Hf4Fe3Zn [Pmmm]; ML-r²SCAN; reflectivity at 550 nm 49.5 %
Hf6AuZn5 intermetallic [Cmmm]; ML-r²SCAN; reflectivity at 550 nm 54.9 %
CaNiSnGa [C2/m]; ML-r²SCAN; reflectivity at 550 nm 49.2 %
TaRhZnAl intermetallic [Pmmm]; ML-r²SCAN; reflectivity at 550 nm 51.2 %
Mn3In5Ni18Ge6 [Cmmm]; ML-r²SCAN; reflectivity at 550 nm 54.9 %
Zr6RhMg intermetallic [I4/mmm]; ML-r²SCAN; reflectivity at 550 nm 60.1 %
ScTiIrCu intermetallic [Pm-3m]; ML-r²SCAN; reflectivity at 550 nm 43.6 %
La2Cu2Ga3 [Cmcm]; ML-r²SCAN; reflectivity at 550 nm 52.6 %
La2MgCu3Sn4 [P-4m2]; ML-r²SCAN; reflectivity at 550 nm 52.9 %
SrMg2Ru2 intermetallic [I4/mmm]; ML-r²SCAN; reflectivity at 550 nm 55.5 %
Y3Pd2Zn [P4/mmm]; ML-r²SCAN; reflectivity at 550 nm 48.4 %
TaCu6Pd intermetallic [Pm-3]; ML-r²SCAN; reflectivity at 550 nm 61.5 %
Ca4Y4Si3Ge3Ir2 [Pm]; ML-r²SCAN; reflectivity at 550 nm 45.4 %
Sc6FeGa intermetallic [I4/mmm]; ML-r²SCAN; reflectivity at 550 nm 46.4 %
MgIn8CoAg intermetallic [C2/m]; ML-r²SCAN; reflectivity at 550 nm 73.6 %
barium cobalt silicide (BaCoSi3) [I4mm]; ML-r²SCAN; reflectivity at 550 nm 47.2 %
La3Ga3Cu2Pt4 intermetallic [R3m]; ML-r²SCAN; reflectivity at 550 nm 48.2 %
Sr4CuAg2Au intermetallic [R-3m]; ML-r²SCAN; reflectivity at 550 nm 46.5 %
Ba8ZrSc7Au4 [P4/mbm]; ML-r²SCAN; reflectivity at 550 nm 52.1 %
LaYAl4SiAu3 [P4/m]; ML-r²SCAN; reflectivity at 550 nm 49.2 %
GaBi [F-43m]; ML-r2SCAN+rVV10; reflectivity at 550 nm 42.0 %
strontium gold antimonide (Sr2Au3Sb) [R-3c]; ML-r²SCAN; reflectivity at 550 nm 51.0 %
Ca3Sc9Si3Pd13 [Pm]; ML-r²SCAN; reflectivity at 550 nm 46.2 %
Cd2Co3Pd22 [I41md]; ML-r²SCAN; reflectivity at 550 nm 65.7 %